Estimated by a model fitted to DFT

At the ML-HSE level, Co_Ge–Si_Ge in alpha-germanium shows a binding energy for E_F at the CBM (energy released on pairing) of -0.01 eV.
According to estimated HSE, interstitial phosphorus diffusion in wurtzite gallium nitride in P63mc (+5 charge state) has a migration barrier of 2.52 eV.
At the surrogate HSE level, Al on Zr's site next to interstitial Fe in HfZrO4 in Pc (an ordered alloy) shows a binding energy for (Al_Zr–Fe_i) (q = 0) from Al_Zr (q = -1) + Fe_i (q = +1) (energy released on pairing) of 0.85 eV.
At the ML-HSE level, Li_Hf–Si_Hf in hafnium oxide (HfO2) in Pca21 shows a binding energy for (Li_Hf–Si_Hf) (q = -1) from Li_Hf (q = -1) + Si_Hf (q = 0) (energy released on pairing) of 1.3 eV.
At the ML-HSE level, Cl_i–Cu_i in diamond cubic silicon (remark: shallow levels aren't counted) shows a donor level (1+/0) below E_c of 0.44 eV.
At the ML-HSE level, Ge_Sn–Si_Sn in tetragonal rutile tin dioxide (remark: shallow levels aren't counted) shows a double donor level (2+/1+) above E_v of 0.1 eV.
According to ML-predicted HSE, Ta_Ge–W_Ge in α-quartz germanium dioxide in P3121 has a binding energy for (Ta_Ge–W_Ge) (q = 0) from Ta_Ge (q = 0) + W_Ge (q = 0) (energy released on pairing) of 0.59 eV.
According to ML-predicted HSE, Li_Si–Li_Si in disilicon dinitride oxide (Si2N2O) in Cmc21 has a binding energy for (Li_Si–Li_Si) (q = +1) from Li_Si (q = 0) + Li_Si (q = +1) (energy released on pairing) of 2.52 eV.
According to ML-predicted HSE, Cr_i–Li_i in alpha-quartz silica in P3221 has a binding energy for (Cr_i–Li_i) (q = -1) from Cr_i (q = 0) + Li_i (q = -1) (energy released on pairing) of 1.15 eV.
According to ML-HSE, Ni on Al's site next to Si on Al's site in wurtzite AlN in P63mc has a binding energy for E_F at midgap (energy released on pairing) of 0.56 eV.
At the ML-predicted HSE level, Ca on Zn's site next to Si on Zn's site in wurtzite ZnO in P63mc shows a binding energy for E_F at midgap (energy released on pairing) of 0.14 eV.
According to ML-estimated HSE, Ge_C–Fe_i in diamond (carbon) has a binding energy for neutral pair from neutral constituents (energy released on pairing) of 0.32 eV.
At the estimated HSE level, S_O–Cr_i in beta-gallium oxide in C2/m shows a binding energy for neutral pair from neutral constituents (energy released on pairing) of 0.14 eV.
According to estimated HSE, Be_Al–Cu_i in α-alumina in R-3c has a binding energy for (Be_Al–Cu_i) (q = -2) from Be_Al (q = -1) + Cu_i (q = -1) (energy released on pairing) of 0.29 eV.
At the surrogate HSE level, B_W–O_Se in 2H-tungsten diselenide in P63/mmc shows a binding energy for E_F at the CBM (energy released on pairing) of 0.05 eV.
According to surrogate HSE, Al on In's site next to Ca on In's site in bixbyite In2O3 in Ia-3 (remark: shallow levels aren't counted) has a double donor level (2+/1+) above E_v of 0.13 eV.
According to ML-predicted HSE, Ga_Mg–Sr_Mg in B1 magnesium oxide (remark: shallow levels aren't counted) has a transition level (1+/1-) above E_v of 5.63 eV.
At the ML-estimated HSE level, Hf_Zr–Co_i in zirconium silicate (ZrSiO4) in I41/amd shows a binding energy for neutral pair from neutral constituents (energy released on pairing) of 0.26 eV.
According to ML-HSE, Be on Ga's site next to W on In's site in InGaZnO4 in P2/m (an ordered alloy) has a binding energy for (Be_Ga–W_In) (q = 0) from Be_Ga (q = -1) + W_In (q = +1) (energy released on pairing) of 0.34 eV.
At the ML-predicted HSE level, an yttrium-on-boron substitution next to vanadium in an interstitial position in h-boron nitride in P63/mmc (remark: shallow levels aren't counted) shows a donor level (1+/0) above E_v of 3.81 eV.
According to ML-r²SCAN, migration of the Cr_Co–V_Co pair in fluorite-type cobalt disilicide in Fm-3m has a migration barrier of 2.53 eV.
According to estimated HSE, Au_Ge–C_Si in zincblende Si0.5Ge0.5 (alloy with ordered site occupancy) has a binding energy for neutral pair from neutral constituents (energy released on pairing) of 0.34 eV.
At the estimated HSE level, Al_Si–Zn_C in 4H-silicon carbide in P63mc shows a binding energy for neutral pair from neutral constituents (energy released on pairing) of 1.59 eV.
At the estimated r²SCAN level, interstitial molybdenum diffusion in zincblende cadmium telluride in F-43m (neutral) shows a migration barrier of 0.8 eV.